These calculated values have been blurred a little, so none is exact

Calculations on the In_Hf-Ti_Hf pair in monoclinic HfO2 (P21/c) with approximate HSE06 yield a complex binding energy with E_F at mid-gap of 0.27 eV. Calculations on the Si_C-O_i pair in 4H-SiC (P63mc) with approximate HSE06 (remark: the host may rearrange around Si_C–O_i(+4); Si_C–O_i(+4) may not be converged) yield a thermodynamic charge transition level (+4/+2) from the valence band of 0.14 eV. With approximate r2SCAN, we obtain for Cu on interstitial sites in the +2 charge state in Y3Al5O12 (Ia-3d) (garnet, unpaired electrons: 1) an activation energy for migration (along [1 -1 -1]) of 0.69 eV. With approximate HSE06, we obtain for a vacant Hf site as a nearest neighbour of H at an interstitial site in hafnon (HfSiO4) (remark: v_Hf(-4) may not be converged) a binding energy at E_F = mid-gap of 3.06 eV. Calculations on substitutional N on the O sublattice beside Be replacing a Ga atom in β-Ga2O3 with approximate HSE06 yield a E_B (neutral) of 0.46 eV. Calculations on a complex of P at a site normally held by N and the C-on-N substitution at nearest-neighbour separation in wurtzite GaN with approximate HSE06 (remark: the host may rearrange around C_N(+3)) yield a binding energy associated with C_N(+3) + P_N(0) → C_N–P_N(+3) of 1.84 eV. Calculations on substitutional tungsten on the hafnium sublattice beside a N_O substitution in HfZrO4 (Pc) (an ordered alloy) with approximate HSE06 (remark: a level of N_O–W_Hf may be missing) yield a location of ε(-1/-3) above the valence band edge of 4.83 eV. Calculations on F on O's site next to Hf on La's site in A-La2O3 with approximate HSE06 (remark: a level of Hf_La(0) may be missing) yield a binding energy (positive if they attract) (F_O(+1) + Hf_La(0) → F_O–Hf_La(+1)) of 0.27 eV. With approximate HSE06, we obtain for the Al_Zn-V_Ga complex in crystalline InGaZnO4, with Ga and Zn ordered in rows (remark: Al_Zn–v_Ga can rearrange into a lower defect; the host may rearrange around v_Ga(0); v_Ga can rearrange into a lower defect) a binding energy for all-neutral constituents of 1.67 eV. Calculations on an empty O lattice site and a single C atom replacing O side by side in α-Al2O3 with approximate HSE06 yield a +1/0 charge-state transition energy above the VBM of 3.98 eV. With approximate HSE06, we obtain for an empty Ca lattice site and one O atom in place of a host F atom side by side in fluorite CaF2 (remark: O_F–v_Ca(-3) may not be converged; O_F–v_Ca can rearrange into a lower defect) a -2/-3 charge-state transition energy above the VBM of 6.39 eV. Calculations on Be on In's site next to S on P's site in zinc-blende InP with approximate HSE06 yield a binding energy (Fermi level at mid-gap) of 0.22 eV. With approximate HSE06, we obtain for F on O's site next to N on O's site in rutile SnO2 (P42/mnm) a binding energy of the complex formed via F_O(+1) + N_O(0) → F_O–N_O(+1) of 0.15 eV. Calculations on Zr on the In sublattice adjacent to Ge on the In sublattice in bixbyite In2O3 with approximate HSE06 yield a binding energy of the +2 complex of -0.36 eV. Calculations on the first-neighbour pair formed by C on the Si sublattice and S at a site normally held by Si in diamond cubic Si (Fd-3m) with approximate HSE06 yield a neutral binding energy of 1.52 eV. With approximate r2SCAN, we obtain for the interstitial Na atom carrying total charge +1 in bulk 2H-MoS2 (remark: r2SCAN's barrier changed by -0.16 eV from the smaller supercell to the larger, so it may not be converged in the cell's size) a diffusion barrier (within the (0 0 1) plane) of 1.11 eV. With approximate HSE06, we obtain for Cl on S's site next to a vacancy of Zn in zinc-blende ZnS a pair binding energy for a Fermi level at the conduction band's bottom of 1.53 eV. With approximate HSE06, we obtain for a complex of F substituting for O and a missing O atom in cubic Sc2O3 a stabilization energy of the pair in F_O(0) + v_O(0) → F_O–v_O(0) of 0.84 eV. With approximate HSE06, we obtain for B on Al's site next to a vacancy of N in wurtzite AlN (remark: B_Al–v_N(-3) can rearrange into a lower defect; B_Al–v_N can rearrange into a lower defect) a binding energy (attraction positive) for B_Al(0) + v_N(-2) + e⁻ → B_Al–v_N(-3) of 0.62 eV. With approximate HSE06, we obtain for a nitrogen vacancy beside a C_Si substitution in β-Si3N4 (P63/m) (remark: C_Si–v_N can rearrange into a lower defect) a +1/0 transition level relative to the CBM (downward) of 2.71 eV. With approximate HSE06, we obtain for a complex of substitutional Ga on the Si sublattice and a Ga_Si substitution in quartz (SiO2) (P3221) (remark: the host may rearrange around Ga_Si–Ga_Si(+1)) a thermodynamic charge transition level (+1/0) from the valence band of 0.38 eV. With approximate HSE06, we obtain for a V_As vacancy beside carbon in place of one arsenic atom in c-BAs (remark: C_As–v_As(0) can rearrange into a lower defect; v_As(0) can rearrange into a lower defect) a pair binding energy for a Fermi level at mid-gap of 0.78 eV. Calculations on Al on the Ti site paired with an Y_Ti substitution in anatase (TiO2) with approximate HSE06 yield a fixed-charge binding energy for Al_Ti(-1) + Y_Ti(-1) → Al_Ti–Y_Ti(-2) of -0.49 eV. Calculations on the F_O-Ga_Zn complex in wurtzite ZnO (P63mc) with approximate HSE06 yield a neutral complex dissociation energy of -0.74 eV. With approximate HSE06, we obtain for a complex of F at an O site and F on the O site in Si2N2O (Cmc21) a binding energy (attraction positive) for F_O(-1) + F_O(-1) → F_O–F_O(-2) of -0.44 eV. With approximate HSE06, we obtain for Si replacing a Zr atom next to an O interstitial in m-ZrO2 a binding energy of the neutral pair of 0.18 eV. With approximate r2SCAN, we obtain for Hf(i)(+2) in Y2O3 (bixbyite) a migration barrier (in all three dimensions) of 1.67 eV. Calculations on O on the N sublattice with the N vacancy as its nearest neighbour in h-BN with approximate HSE06 (remark: O_N–v_N(+1) has rearranged away from the named sites; O_N–v_N can rearrange into a lower defect) yield a pair binding energy for a Fermi level at mid-gap of -0.16 eV. Calculations on vacancy-mediated Ge diffusion in NiSi (Pnma) (orthorhombic, on Si's site, paired with a vacancy of Si) with approximate r2SCAN yield a rate-limiting migration barrier (along [0 1 0]) of 1.22 eV.